Ge(BCl4)2 in C2/m by ML-r²SCAN+rVV10 -> effective hole mass 3.4 mₑ
PdReF6 in R-3 by ML-r²SCAN -> effective hole mass 6.1 mₑ
Cu2BaSnTe4 in I-4 by ML-r²SCAN+rVV10, averaged at 300 K -> avg. m_h* 0.53 mₑ
In4P2O11 in P1 by ML-r²SCAN -> effective hole mass 7.9 mₑ
Sr6Te3PbO16 in C2/m by ML-r²SCAN+rVV10 -> effective hole mass 1.66 mₑ
Na4SrPuFeO7 in C2/m by ML-r²SCAN+U -> effective hole mass 13.3 mₑ
Cs2ScInBr6 in R-3 by ML-r²SCAN+rVV10 -> effective hole mass 0.87 mₑ
Rb5Er4Si4O16F in C2221 by ML-r²SCAN -> effective hole mass 7.0 mₑ
Fe2Te2P2Se3 in P2/c by ML-r²SCAN+rVV10 -> effective hole mass 2.46 mₑ
Ca2YbBiO6 in R-3 by ML-r²SCAN -> effective hole mass 3.6 mₑ
CuMnCr4O8 in P1 by ML-r²SCAN -> effective hole mass 8.4 mₑ
Sr2FeAsO6 in Fm-3m by ML-r²SCAN+U -> effective hole mass 1.23 mₑ
Lu2MoO6 in P42/mnm by ML-r²SCAN+U, without spin-orbit coupling, averaged at 300 K, over all directions -> avg. m_h* 2.22 mₑ
Tl2VBr5Cl in I4mm by ML-r²SCAN+U+rVV10 -> effective hole mass 1.54 mₑ
KAg2RhF6 in R-3 by ML-r²SCAN -> effective hole mass 14.6 mₑ
Rb3CePu2S6 in C2/m by ML-r²SCAN+rVV10 -> effective hole mass 28.4 mₑ
Ca2InSbN4 in Pmn21 by ML-r²SCAN -> effective hole mass 2.30 mₑ
CaCd4O5 in I4/m by ML-r²SCAN -> effective hole mass 1.24 mₑ
ordered Si1.5Ge1.5SbF9 in Pbcm by ML-r²SCAN -> effective hole mass 3.3 mₑ
SrMgSeS in P42/mnm by ML-r²SCAN+rVV10 -> effective hole mass 1.00 mₑ
Cr(BF4)2 in C2/m by ML-r²SCAN+rVV10 -> effective hole mass 24.4 mₑ
Ta3Ir2PtAl2Sb in I-4m2 by ML-r²SCAN -> effective hole mass 0.86 mₑ
CaMgSnSiP4 in Pc by ML-r²SCAN -> effective hole mass 1.02 mₑ
Na3ErGeBr10 in P-1 by ML-r²SCAN+rVV10 -> effective hole mass 3.4 mₑ